Learned estimates of DFT results (not calculations):

| formula | space group | method | remark | result |
|---|---|---|---|---|
| RuAl(110)–N-terminated MoN(11−20) (δ-MoN structure) interface | - | ML-r2SCAN+rVV10 | this method failed a lab check | work of separation 2.68 J/m² |
| Hf24NiGe15 | Imm2 | ML-PBEsol | - | bulk modulus 145 GPa |
| MnPdPtCu | F-43m, no. 216 | ML-r2SCAN | - | bulk modulus 178 GPa |
| amorphous Si<sub>0.56</sub>La<sub>0.35</sub>Ti<sub>0.09</sub>O<sub>1.82</sub> | - | an ML model of a learned potential | - | density 3.92 g/cm³ |